Machine-learning estimates, not calculations

## germanium (Ge), pair made of a substitutional gallium dopant and a vanadium interstitial defect
ML-predicted hybrid DFT (HSE06) results
pairing energy (energy cost of separating the pair) for neutral defects: 1.18 eV

## elemental silicon (Si), Pd_{Si}–Re_{Si} center
ML-predicted hybrid DFT (HSE06) results
pairing energy (energy cost of separating the pair) for EF = Ev + Eg/2: 1.31 eV

## 4H-carborundum (P6_3mc, No. 186), Si_{C}–Cu_{i} center
ML-estimated hybrid DFT (HSE06) results
pairing energy (energy cost of separating the pair) for (Si_{C}–Cu_{i}) (q = -1) formed from Si_{C} (q = 0) + Cu_{i} (q = -1): 0.47 eV

## beta-gallia, In_{Ga}–Li_{i} center
ML-estimated hybrid DFT (HSE06) results
pairing energy (energy cost of separating the pair) for (In_{Ga}–Li_{i}) (q = +1) formed from In_{Ga} (q = 0) + Li_{i} (q = +1): 0.03 eV

## α-aluminium oxide, B_{Al}–Fe_{Al} center
surrogate hybrid DFT (HSE06) results
pairing energy (energy cost of separating the pair) for neutral defects: 0.32 eV

## rutile TiO2 (P42/mnm), Fe on Ti's site next to interstitial Cl
estimated hybrid DFT (HSE06) results
pairing energy (energy cost of separating the pair) for (Fe_{Ti}–Cl_{i}) (q = -1) formed from Fe_{Ti} (q = -1) + Cl_{i} (q = 0): 0.35 eV

## monoclinic HfO2 (P21/c), Lu on Hf's site next to Mo on Hf's site
estimated hybrid DFT (HSE06) results
pairing energy (energy cost of separating the pair) for Fermi level at the host's own trapped hole's level: 0.04 eV

## cubic diamond (carbon), F_{C}–Zn_{C} center
ML-hybrid DFT (HSE06) results
pairing energy (energy cost of separating the pair) for n-type limit, EF = Ec: 2.4 eV

## boron nitride (BN) (F-43m, No. 216), In_{B}–Li_{i} center
estimated hybrid DFT (HSE06) results
pairing energy (energy cost of separating the pair) for (In_{B}–Li_{i}) (q = +1) formed from In_{B} (q = 0) + Li_{i} (q = +1): 0.39 eV

## zircon (ZrSiO4), Fe_{Zr}–Li_{i} center
surrogate hybrid DFT (HSE06) results
pairing energy (energy cost of separating the pair) for (Fe_{Zr}–Li_{i}) (q = 0) formed from Fe_{Zr} (q = -1) + Li_{i} (q = +1): 0.8 eV

## indium gallium zinc oxide (InGaZnO4) (P2/m, No. 10), Sc_{In}–V_{In} center, an ordered alloy
ML-predicted hybrid DFT (HSE06) results
pairing energy (energy cost of separating the pair) for (Sc_{In}–V_{In}) (q = -3) formed from Sc_{In} (q = 0) + V_{In} (q = -3): 0.11 eV

## antiferrodistortive strontium titanium oxide, Cr_{i}–Ni_{i} center
surrogate hybrid DFT (HSE06) results
pairing energy (energy cost of separating the pair) for neutral defects: 0.29 eV

## CuAu-I ordered InGaAs2 (P-4m2, No. 115), Sb_{In}–Fe_{i} center, an ordered alloy
ML-hybrid DFT (HSE06) results
pairing energy (energy cost of separating the pair) for n-type limit, EF = Ec: -0.01 eV

## hafnium zirconate (HfZrO4) (Pc, No. 7), Br_{O}–Ga_{O} center, an ordered alloy
estimated hybrid DFT (HSE06) results
pairing energy (energy cost of separating the pair) for (Br_{O}–Ga_{O}) (q = -1) formed from Br_{O} (q = +1) + Ga_{O} (q = -2): 0.88 eV

## monoclinic ZrO2 (P21/c), F on O's site next to Mo on Zr's site
ML-predicted hybrid DFT (HSE06) results
pairing energy (energy cost of separating the pair) for neutral defects: 0.88 eV

## bixbyite indium sesquioxide (Ia-3, No. 206), F_{i}–Fe_{i} center
surrogate hybrid DFT (HSE06) results
pairing energy (energy cost of separating the pair) for (F_{i}–Fe_{i}) (q = +1) formed from F_{i} (q = -1) + Fe_{i} (q = +2): 1.06 eV